Approximate values from a learned model for real and hypothetical materials (not simulated directly):

With ML-DFT (r2SCAN), we obtain for a hexagonal Li1 P1 Sr1(11$\bar{2}$2) slab in P$\bar{6}$m2 a surface energy of 0.80 J m⁻². Calculations on an orthorhombic Po5 Sr2 Tl2(130) slab in Cmc2$_{1}$ with ML-DFT (r2SCAN) yield a VBM depth below vacuum of 4.41 eV. Calculations on a Sc$_{Se}$ center in rhombohedral Ca4 Hf1 P2 Se3 in R$\bar{3}$m (at the defect's most favorable μ limit) with ML-r2SCAN with HSE06 band edges (remark: further charges may be stable) yield a formation energy with the Fermi level at midgap of 2.01 eV. Calculations on amorphous Ge7Te47S46 with ML-r2SCAN with HSE06's shift (remark: a learned potential made the glass; this method failed a lab check) yield an estimated optical band gap E$_{g}$ from the Tauc plot of 0.80 eV. Calculations on a triclinic Bi2 Hf5 P10 U2(001) slab in P$\bar{1}$ with ML-DFT (r2SCAN) yield a surface energy of 0.34 J m⁻². Calculations on a rhombohedral Cd1 Na1 Se2 Te1 Y1(0001) slab in R3m with ML-DFT (r2SCAN) yield a surface energy of 0.36 J m⁻². With ML-r2SCAN+rVV10 with HSE06 band edges, we obtain for 1L HfSe$_{2}$ supported on VTe$_{2}$ (remark: this method failed a lab check) a Φ$_{Bn}$ of 0.27 eV. With ML-r2SCAN+rVV10, we obtain for α-BiTaO$_{4}$(010) deposited on orthorhombic InPO$_{4}$(010) (remark: this method failed a lab check) an ideal work of separation (W$_{sep}$) of 0.47 J m⁻². With ML-r2SCAN+rVV10, we obtain for amorphous Ge$_{7}$S$_{29}$Se$_{64}$ (remark: a learned potential made the glass) a Young modulus of 10.9 GPa. With ML-hybrid DFT (HSE06), we obtain for tetragonal Ba1 F2 S1 Sr1 in I4mm an estimated band gap of 4.13 eV. With ML-HSE06+SOC, we obtain for an In$_{x}$Al$_{1-x}$N (x = 0.1875)/Mg$_{x}$Zn$_{1-x}$O (x = 0.125) heterostructure, coherently strained to (10$\bar{1}$0)-oriented ZnO (remark: this method failed a lab check) a valence-band edge of In$_{0.1875}$Al$_{0.8125}$N above that of Mg$_{0.125}$Zn$_{0.875}$O of -0.25 eV. With ML-DFT (r2SCAN), we obtain for the 3C-SiC(110)/Ta$_{2}$Co interface an interfacial energy of 1.97 J m⁻².